Predictions of a model fitted to DFT for possibly hypothetical materials

When interstitial titanium (Tiᵢ) diffusion in trigonal Ti₆ON (P3̄1c, no. 163) (ion charge: 2, path: the easiest) is calculated with ML-HSE06 on a learned potential's paths, the barrier height for migration is 0.73 eV.
We ran ML-HSE on monoclinic C₁₀H₁₂CoN₆O₆ (C2/c, no. 15) and found that its high-frequency dielectric constant ε∞ is 2.74.
When a half-Heusler NbFeSb(110)/monoclinic HgCdO₂(111̄) stack is calculated with ML-r2SCAN+rVV10 with HSE06 band edges, the valence band offset Ev(NbFeSb) − Ev(HgCdO₂) is 1.31 eV.
We ran ML-r2SCAN+U on a neutral oxygen vacancy (V_O) in tetragonal TmCrO₄ (I4₁22, no. 98) (under oxygen-rich conditions) and found that its E_f is 3.92 eV.
We ran ML-r²SCAN on cubic ThP₃₂Si₃₁ (P4̄3m, no. 215) and found that its ΔHf is -0.18 eV per atom.
When 42.7HfO₂-12.4Sc₂O₃-23.6SiO₂-21.3WO₃ glass (mol%) is calculated with ML-r2SCAN with HSE06's shift (remark: a learned potential made the glass; this method failed a lab check), the estimated Tauc-plot optical bandgap is 4.44 eV.
When the dilute limit of Co doping in tetragonal In (I4/mmm, no. 139) is calculated with ML-r²SCAN, the solution energy relative to the elemental solute is 1.48 eV.
When a neutral cerium vacancy (V_Ce) in monoclinic K₂CeBiSe₄ (P2/m, no. 10) (under cerium-rich conditions) is calculated with ML-r²SCAN, the E_f is 5.59 eV.